Estimated by a model fitted to DFT

Compound	Space group	System	Method	Remark	Result
zinc-blende GaAs	F-43m	nearest-neighbor Ga_As–C_i pair	ML-estimated HSE06	shallow levels aren't counted	transition level above valence band (+1/0) 0.13 eV
hcp Co	-	N diffusing interstitially	surrogate r2SCAN	-	migration barrier 1.07 eV
zinc-blende ZnS	-	Sn diffusing interstitially, net charge 0	estimated r2SCAN	-	migration barrier 0.72 eV
fluorite-type CaF2	-	Ta diffusing interstitially, triply positive	ML-r2SCAN	-	migration barrier 2.34 eV
bixbyite Sc2O3	-	Ge diffusing interstitially, net charge +4	estimated r2SCAN	-	migration barrier 2.01 eV
alpha-quartz SiO2	P3221	nearest-neighbor V_Si–K_i pair	surrogate HSE06	shallow levels aren't counted	transition level above valence band (-1/-2) 4.85 eV
m-HfO2	-	nearest-neighbor Al_Hf–Fe_Hf pair	surrogate HSE06	-	binding energy (positive if they attract) (Al_Hf(0) + Fe_Hf(+1) → Al_Hf–Fe_Hf(+1)) 0.55 eV
anatase TiO2	I41/amd	nearest-neighbor Ga_Ti–Sr_Ti pair	ML-HSE06	-	binding energy (positive if they attract) (Ga_Ti(-1) + Sr_Ti(+1) → Ga_Ti–Sr_Ti(0)) 0.71 eV
4H-SiC	-	nearest-neighbor Al_Si–Se_C pair	estimated HSE06	-	binding energy (positive if they attract) (Fermi level at mid-gap) 1.37 eV
β-Ga2O3	C2/m	vacancy of Ga next to interstitial Li	ML-predicted HSE06	-	binding energy (positive if they attract) (Fermi level at the conduction band's bottom) 2.84 eV
corundum (Al2O3)	-	nearest-neighbor S_O–Y_Al pair	ML-HSE06	shallow levels aren't counted	transition level above valence band (+1/0) 1.99 eV
alpha-quartz GeO2	P3121	W on Ge's site next to interstitial Cr	ML-HSE06	-	binding energy (positive if they attract) (Fermi level at the conduction band's bottom) 1.18 eV
diamond-cubic Ge	Fd-3m	Be on Ge's site next to interstitial Cr	estimated HSE06	-	binding energy (positive if they attract) (Fermi level at the valence band's top) 1.46 eV
cubic ZnTe	-	nearest-neighbor Sn_Zn–H_i pair	ML-predicted HSE06	-	binding energy (positive if they attract) (Sn_Zn(+2) + H_i(+1) → Sn_Zn–H_i(+3)) -0.66 eV
diamond (C)	-	nearest-neighbor Mg_C–Mn_i pair	ML-HSE06	-	binding energy (positive if they attract) (Mg_C(0) + Mn_i(+1) → Mg_C–Mn_i(+1)) 4.95 eV
Si-I	-	nearest-neighbor Cl_i–Cr_i pair	surrogate HSE06	-	binding energy (positive if they attract) (Cl_i(0) + Cr_i(0) → Cl_i–Cr_i(0)) 1.07 eV
cubic GaSb	-	nearest-neighbor Mn_Ga–Se_Sb pair	ML-HSE06	-	binding energy (positive if they attract) (between neutral defects) 1.14 eV
zinc-blende InP	-	nearest-neighbor K_In–Zn_In pair	estimated HSE06	shallow levels aren't counted	transition level above valence band (-2/-3) 1.03 eV
w-AlN	-	nearest-neighbor B_Al–O_N pair	estimated HSE06	shallow levels aren't counted	transition level above valence band (+1/-1) 5.05 eV
hexagonal GaN	-	nearest-neighbor Ag_Ga–S_N pair	ML-estimated HSE06	shallow levels aren't counted	transition level above valence band (+1/0) 0.43 eV
CuAu-I ordered In0.5Ga0.5As	P-4m2	nearest-neighbor Cu_i–K_i pair, long-range-ordered alloy	ML-HSE06	-	binding energy (positive if they attract) (Cu_i(+1) + K_i(+1) → Cu_i–K_i(+2)) -0.19 eV
wurtzite ZnO	P63mc	N on O's site next to S on O's site	surrogate HSE06	-	binding energy (positive if they attract) (between neutral defects) 0.19 eV
rock-salt MgO	-	nearest-neighbor O_Mg–F_i pair	surrogate HSE06	shallow levels aren't counted	transition level above valence band (+1/0) 2.78 eV
rutile SnO2	P42/mnm	C on O's site next to Ca on Sn's site	ML-estimated HSE06	-	binding energy (positive if they attract) (between neutral defects) 5.76 eV
ceria (CeO2)	-	nearest-neighbor F_O–La_Ce pair	surrogate HSE06	-	binding energy (positive if they attract) (between neutral defects) 3.25 eV
zinc-blende GaP	-	nearest-neighbor Se_P–Cr_i pair	surrogate HSE06	-	binding energy (positive if they attract) (Se_P(+1) + Cr_i(+1) → Se_P–Cr_i(+2)) -0.37 eV
cubic Y2O3	Ia-3	Ge on Y's site next to Ti on Y's site	ML-estimated HSE06	-	binding energy (positive if they attract) (between neutral defects) 1.37 eV
2H-WS2	P63/mmc	La on W's site next to Li on W's site	ML-predicted HSE06	-	binding energy (positive if they attract) (Fermi level at mid-gap) 1.36 eV
HfZrO4	Pc	Be on Hf's site next to interstitial O, an ordered alloy	ML-predicted HSE06	-	binding energy (positive if they attract) (Be_Hf(-2) + O_i(-2) → Be_Hf–O_i(-4)) 0.1 eV
cuprite Cu2O	-	nearest-neighbor Al_Cu–C_i pair	ML-HSE06	-	binding energy (positive if they attract) (Al_Cu(+1) + C_i(0) → Al_Cu–C_i(+1)) 1.33 eV
2H-WSe2	P63/mmc	nearest-neighbor Nb_W–Co_i pair	surrogate HSE06	-	binding energy (positive if they attract) (between neutral defects) 1.82 eV
fluorite-type CoSi2	-	Si-vacancy-assisted migration of Si-site Ag	ML-predicted r2SCAN	-	migration barrier 1.88 eV